Surrogate-model predictions

formula; space group; case; theory; remark; result
m-HfO₂; -; Hf-Nb pair (Hfᵢ–Nb_Hf); ML-estimated HSE06 hybrid DFT; -; binding energy (positive if they attract) (Fermi level at the host's own trapped hole's level) -0.58 eV
monoclinic ZrO₂; #14; In-Fe pair (In_Zr–Fe_Zr); ML-HSE06 hybrid DFT; shallow levels aren't counted; transition level below conduction band (0/-1) 4.09 eV
cuprite Cu₂O; -; Tiᵢ diffusion, +2 charge state; estimated HSE06 hybrid DFT; -; migration barrier 0.74 eV
4H-SiC; #186; Se-Mg pair (Se_Si–Mg_Si); ML-estimated HSE06 hybrid DFT; -; binding energy (positive if they attract) (Mg_Si(-1) + Se_Si(+2) → Mg_Si–Se_Si(+1)) 1.27 eV
wurtzite GaN; P63mc; Cd on Ga's site next to Ga on N's site; ML-estimated HSE06 hybrid DFT; -; binding energy (positive if they attract) (Cd_Ga(-1) + Ga_N(+4) → Cd_Ga–Ga_N(+3)) 3.57 eV
alpha-Al₂O₃; #167; Fe-Si pair (Feᵢ–Si_Al); ML-HSE06 hybrid DFT; shallow levels aren't counted; transition level above valence band (+3/+2) 2.71 eV
cubic diamond (C); -; Sr-O pair (Sr_C–O_C); estimated HSE06 hybrid DFT; -; binding energy (positive if they attract) (O_C(0) + Sr_C(0) → O_C–Sr_C(0)) 5.99 eV
cubic Y₂O₃; -; F-Be pair (F_O–Be_Y); ML-predicted HSE06 hybrid DFT; shallow levels aren't counted; transition level above valence band (+2/+1) 0.83 eV
cassiterite (SnO₂); -; La-Ga pair (La_Sn–Ga_Sn); ML-predicted HSE06 hybrid DFT; -; binding energy (positive if they attract) (Ga_Sn(0) + La_Sn(0) → Ga_Sn–La_Sn(0)) 1.12 eV
zinc blende BN; -; Re-Be pair (Re_B–Be_B); ML-estimated HSE06 hybrid DFT; -; binding energy (positive if they attract) (Be_B(-1) + Re_B(-1) → Be_B–Re_B(-2)) -0.4 eV
2H-MoS2; P63/mmc; Al on Mo's site next to interstitial N; ML-estimated HSE06 hybrid DFT; -; binding energy (positive if they attract) (Al_Mo(-1) + N_i(+1) → Al_Mo–N_i(0)) 1.33 eV
α-quartz SiO2; P3221; Cd on Si's site next to Zr on Si's site; surrogate HSE06 hybrid DFT; shallow levels aren't counted; transition level below conduction band (-1/-2) 4.58 eV
ordered Hf₀.₅Zr₀.₅O₂; #7; vacancy-Re pair (V_Zr–Re_Hf), an ordered alloy; surrogate HSE06 hybrid DFT; -; binding energy (positive if they attract) (Re_Hf(-2) + v_Zr(-4) → Re_Hf–v_Zr(-6)) -0.81 eV
β-Si₃N₄; -; H-S pair (Hᵢ–S_N); surrogate HSE06 hybrid DFT; -; binding energy (positive if they attract) (S_N(-1) + H_i(-1) → S_N–H_i(-2)) 0.15 eV
AlN; -; Ni-Ge pair (Niᵢ–Ge_Al); ML-HSE06 hybrid DFT; -; binding energy (positive if they attract) (Ge_Al(-1) + Ni_i(0) → Ge_Al–Ni_i(-1)) 0.8 eV
beta-Ga₂O₃; -; Mn-Hf pair (Mnᵢ–Hf_Ga); ML-estimated HSE06 hybrid DFT; shallow levels aren't counted; transition level below conduction band (+2/+1) 1.04 eV
rhombohedral LaAlO3; R-3c; Sn on Al's site next to interstitial Mn; ML-estimated HSE06 hybrid DFT; -; binding energy (positive if they attract) (Sn_Al(+1) + Mn_i(-1) → Sn_Al–Mn_i(0)) 0.49 eV
Si; -; Cl-Pt pair (Clᵢ–Pt_Si); ML-HSE06 hybrid DFT; -; binding energy (positive if they attract) (between neutral defects) 1.46 eV